Surrogate-model predictions

At the estimated HSE06 level, the W_Hf-V_O pair in HfO2 (space group Pca21) shows a complex binding energy for total charge +3 of 0.13 eV.